formula & symmetry & system & functional & remark & result \\
\hline
Ag2In2Se3S & C2 & Mg on In's site, in the growth that favours it most & ML-r2SCAN+rVV10 with HSE06 band edges & further charges may be stable & formation energy (EF = Eg/2) 0.7 eV \\
Sc6SiSnRh24 & Pmn21 & Sc and Sn on each other's sites, charge: 0 & ML-r2SCAN & - & formation energy of a close antisite pair -0.1 eV \\
K2IrO4 & C2/m & - & ML-r2SCAN & - & electronic dielectric permittivity εel (r2SCAN meta-GGA) 4.7 \\
amorphous Ti0.67Zn0.33Ox & - & - & ML-r2SCAN+rVV10 & a learned potential made the glass & formation energy -2.9 eV/atom \\
I-42d ZnSnAs2(100) on F-43m CdTe(110) & - & - & ML-r2SCAN+rVV10 with HSE06 band edges & - & VBM of ZnSnAs2 relative to CdTe 0.5 eV \\
MgCa3Ni8P8 & P4/mmm & - & ML-r2SCAN & - & estimated bandgap energy 0.0 eV \\
C14H17P5Se & P-1 & - & ML-r2SCAN+rVV10 & - & hole mass 7 m_0 \\
trigonal BaMg2As2(10-11) grown on orthorhombic RuSb2(010) & - & - & ML-r2SCAN+rVV10 with HSE06 band edges & - & VBM of BaMg2As2 relative to RuSb2 0.1 eV \\
InAlP2(110) covered by LaTe & - & - & ML-r2SCAN & - & interface energy 0.2 J/m^2 \\
tetragonal Cu2ZnSiTe4(110) grown on yellow TlI(111), lattice match 3 & - & - & ML-r2SCAN+rVV10 with HSE06 band edges & - & VBM of Cu2ZnSiTe4 relative to TlI 1.0 eV \\
Pt2Al3Si & P31m & - & ML-r2SCAN & - & compression modulus 153 GPa \\
amorphous SiO2/HfO2 with an oxide layer of 50% Lu and 50% Ga & - & - & ML-r2SCAN & a learned potential made the glass; this method failed a lab check; the HfO2 is largely crystalline & gate threshold voltage shift -0.08 V \\